Estimated by a model fitted to DFT

ML-HSE06 run on bixbyite Y2O3, Sn in place of one Y atom next to a Fe_i interstitial (remark: shallow levels aren't counted) finished: 0/-1 level, VBM-referenced = 4.17 eV
surrogate HSE06 run on ZrSiO4 (I41/amd), substitutional Lu on the Zr site paired with Zn on the Zr sublattice at nearest-neighbour distance (remark: shallow levels aren't counted) finished: transition level above valence band (-1/-2) = 1.31 eV